A machine-learned model estimated all of the following values to approximate the stated functional; they are not calculations or measurements. Some random noise has been added.

If surrogate r2SCAN+rVV10 is used for CoAl(110) deposited over manganese at a coverage of 0.14 ML on ε-TaN-structured TaN(11-20) (remark: this method has passed no lab check, and failed one on pairs that react), the resulting work of separation (relaxed separated slabs minus the joined interface, per unit area, with the impurity on its preferred side) is about 2.2 J m-2.
In the case of Mo(110) deposited over a sheet density of 3.0e14 nitrogen atoms per cm² on Sr-terminated SrHfO3(010) (remark: this method failed a lab check: a work of adhesion's change between two substrates), the relaxed work of separation (impurity left on the energetically preferred surface) from surrogate r2SCAN+rVV10 is 1.05 J m-2.
For Ba(110)/Sc2O3(110) with 2.9e14 atoms/cm² of sulfur between film and substrate (remark: not checked against measurements), surrogate r2SCAN gives the work of adhesion (energy per area to part the interface into relaxed surfaces, leaving the impurity where the energy is lower) as 0.9 J m-2.
The surrogate r2SCAN+rVV10 prediction for the relaxed separation work (lower of the values for leaving the impurity on the film or on the substrate) of the Cd(0001)/LiNbO3(11-20) junction incorporating 3/4 ML of phosphorus (remark: this method failed a lab check: a work of adhesion's change between two substrates) is 0.6 J m-2.
The relaxed separation energy per unit area obtained with surrogate r2SCAN for the Nb(110)/polar orthorhombic hafnia-structured ZrO2(100) junction incorporating oxygen at an areal density of 11.7 nm^-2 (remark: not checked against measurements) is 1.1 J m-2.
The surrogate r2SCAN+rVV10 impurity-modified work of separation for the Ta(110)/Nb2O5(111) interface after the addition of zirconium impurities at 3.0e14 cm⁻² (remark: this method failed a lab check: a work of adhesion's change between two substrates) is about 2.4 J m-2.
This section concerns a film of V(110) on V-terminated V2AlC(0001) with hydrogen at an areal density of 12.2 nm^-2 at the interface (remark: this method has passed no lab check, and failed one on pairs that react), whose work of adhesion (energy per area to part the interface into relaxed surfaces, leaving the impurity where the energy is lower) in surrogate r2SCAN+rVV10 is about 4.2 J m-2.
The surrogate r2SCAN functional places the relaxed work of adhesion for the Pt3Sn(111)/O-terminated PdCoO2(0001) interface after the addition of 12.3 atoms of fluorine per square nanometre (remark: not checked against measurements) at 0.0 J m-2.
Note on Rh(111) on baddeleyite-structured ZrO2(-111) with an amount of chlorine equivalent to 0.65 ML between them (remark: this method failed a lab check: a work of adhesion's change between two substrates): relaxed work of separation (impurity left on the energetically preferred surface) with surrogate r2SCAN+rVV10 is 0.7 J m-2.
The surrogate r2SCAN data give the interfacial work of separation for the Pd(111)/baddeleyite-structured ZrO2(-111) interface with 3.0 atoms of fluorine per square nanometre (remark: not checked against measurements) as about 1.1 J m-2.
Evaluating the interfacial work of separation for Ir(001) on LiTaO3(10-10) with a sheet density of 1.1e15 boron atoms per cm² where the two meet (remark: this method failed a lab check: a work of adhesion's change between two substrates) with surrogate r2SCAN+rVV10 gives 2.3 J m-2.
Q: What is the surrogate r2SCAN+rVV10 relaxed work of separation (impurity left on the energetically preferred surface) for Na(110) on polar orthorhombic hafnia-structured ZrO2(210) with phosphorus at a coverage of 0.89 ML between them (remark: this method failed a lab check: a work of adhesion's change between two substrates)? A: 0.9 J m-2.
Based on surrogate r2SCAN, the interfacial work of separation for an interface holding oxygen at 8.5 atoms per nm² between Hf(0001) and Pd2Si(11-21) (remark: not checked against measurements) is estimated at about 1.80 J m-2.
Here the separation energy per unit area (after relaxation, impurity kept on the side that minimizes the energy) for NiSi(111) coated with Bi(0001), with 4.4 oxygen atoms per square nanometre at the boundary (remark: not checked against measurements) is given by surrogate r2SCAN as about 0.5 J m-2.
Surrogate r2SCAN+rVV10 predicts the relaxed work of separation (cost per unit area of detaching the film, with the impurity on the more favourable face) for Ag(111) on NiGe(111) with a sheet density of 1.3e15 sulfur atoms per cm² trapped beneath the film (remark: this method has passed no lab check, and failed one on pairs that react) to be 1.05 J m-2.
Property: relaxed separation work (lower of the values for leaving the impurity on the film or on the substrate); system: MgF2(110) coated with Ga(010), with an amount of zirconium equivalent to 1.50 ML at the boundary (remark: this method failed a lab check: a work of adhesion's change between two substrates); surrogate r2SCAN+rVV10 value: 0.6 J m-2.
The surrogate r2SCAN functional places the relaxed separation work (lower of the values for leaving the impurity on the film or on the substrate) for an overlayer of Sn(100) on VC(001) with 1.0e15 atoms/cm² of manganese at the buried interface (remark: not checked against measurements) at about 3.0 J m-2.
Turning to Bi(0001) on NiGe(011) with 8.4 atoms of sulfur per square nanometre where the two meet (remark: not checked against measurements), the surrogate r2SCAN relaxed work of separation (impurity left on the energetically preferred surface) amounts to about 0.32 J m-2.
